# Neural-network predictions

| crystal | space group | system | functional | result |
|---|---|---|---|---|
| GaBe<sub>2</sub>CuTe<sub>4</sub> | I-42m | - | ML-r2SCAN | κ<sub>L</sub> (avg., isotopically pure, 300 K, r2SCAN-BTE) 21.8 W/m-K |
| CdIn2TiO6 | P-1 | at 300 K | ML-r2SCAN | κ<sub>lat</sub> without phonon-isotope scattering 5.1 W/m-K |
| Cd<sub>5</sub>As<sub>3</sub>O<sub>12</sub>Cl | P6<sub>3</sub>/m | temp. 300 K | ML-r2SCAN | κ<sub>lat</sub> without phonon-isotope scattering 1.16 W/m-K |
| NaCrO<sub>6</sub>P | P2<sub>1</sub>/c | temp. 300 K | ML-r2SCAN | κ<sub>lat</sub> without phonon-isotope scattering 1.30 W/m-K |
| CeCu2P2 | P-3m1 | temperature: 300 | ML-r2SCAN | κ<sub>L</sub> (avg., isotopically pure, 300 K, r2SCAN-BTE) 9.2 W/m-K |
| ThLiRbSe<sub>3</sub> | Cmcm | temp. 300 K | ML-r2SCAN+rVV10 | κ<sub>lat</sub> without phonon-isotope scattering 1.67 W/m-K |
| Ti<sub>2</sub>FeMgO<sub>6</sub> | C2/c | temp. 300 K | ML-r2SCAN+U | κ<sub>lat</sub> without phonon-isotope scattering 7.9 W/m-K |
| Be3(PO4)2 | C2/c | at 300 K | ML-r2SCAN | κ<sub>lat</sub> without phonon-isotope scattering 24.0 W/m-K |
| Zn<sub>2</sub>Mg<sub>2</sub>TeS<sub>3</sub> | C2 | - | ML-r2SCAN+rVV10 | κ<sub>L</sub> (avg., isotopically pure, 300 K, r2SCAN-BTE) 10.1 W/m-K |
| AgCrV<sub>2</sub>O<sub>8</sub> | P-1 | temp. 300 K | ML-r2SCAN+U | κ<sub>lat</sub> without phonon-isotope scattering 2.54 W/m-K |
| LiAsTeO<sub>6</sub> | R3 | - | ML-r2SCAN+rVV10 | κ<sub>L</sub> (avg., isotopically pure, 300 K, r2SCAN-BTE) 20.4 W/m-K |
| Re<sub>12</sub>Tl<sub>3</sub>Na<sub>6</sub>Cs<sub>3</sub>Te<sub>29</sub>Se | R3 | temperature: 300 | ML-r2SCAN+rVV10 | κ<sub>L</sub> (avg., isotopically pure, 300 K, r2SCAN-BTE) 0.247 W/m-K |
| Al<sub>3</sub>SbTe<sub>6</sub> | R3 | temp. 300 K | ML-r2SCAN | κ<sub>lat</sub> without phonon-isotope scattering 1.21 W/m-K |
| CrFeBr<sub>6</sub> | R-3 | temp. 300 K | ML-r2SCAN+U | κ<sub>lat</sub> without phonon-isotope scattering 2.03 W/m-K |
| Mg4Be7ZnCd4Te14S2 | C2/c | - | ML-r2SCAN | κ<sub>L</sub> (avg., isotopically pure, 300 K, r2SCAN-BTE) 4.3 W/m-K |
| InGaAsP | Pmm2 | temperature: 300 | ML-r2SCAN+rVV10 | κ<sub>L</sub> (avg., isotopically pure, 300 K, r2SCAN-BTE) 27.0 W/m-K |
| MgBiTe<sub>2</sub> | Pnma | temperature: 300 | ML-r2SCAN+rVV10 | κ<sub>L</sub> (avg., isotopically pure, 300 K, r2SCAN-BTE) 0.99 W/m-K |
| Mn<sub>2</sub>CaF<sub>6</sub> | P4<sub>2</sub>/mnm | temperature: 300 | ML-r2SCAN | κ<sub>L</sub> (avg., isotopically pure, 300 K, r2SCAN-BTE) 4.3 W/m-K |
| Ca<sub>6</sub>MnInB<sub>6</sub>O<sub>18</sub> | P-1 | temp. 300 K | ML-r2SCAN+U | κ<sub>lat</sub> without phonon-isotope scattering 2.77 W/m-K |
| PtSrTeO<sub>6</sub> | P312 | - | ML-r2SCAN | κ<sub>L</sub> (avg., isotopically pure, 300 K, r2SCAN-BTE) 10.9 W/m-K |
| Be<sub>7</sub>MgSe<sub>8</sub> | F-43m | temp. 300 K | ML-r2SCAN | κ<sub>lat</sub> without phonon-isotope scattering 42 W/m-K |
| CsPrSiS4 | P21 | at 300 K | ML-r2SCAN+rVV10 | κ<sub>lat</sub> without phonon-isotope scattering 0.92 W/m-K |
| calcium polonide | Fm-3m | - | ML-r2SCAN | κ<sub>L</sub> (avg., isotopically pure, 300 K, r2SCAN-BTE) 7.9 W/m-K |
| Dy<sub>2</sub>Cs<sub>2</sub>SeS<sub>3</sub> | R-3m | - | ML-r2SCAN | κ<sub>L</sub> (avg., isotopically pure, 300 K, r2SCAN-BTE) 2.84 W/m-K |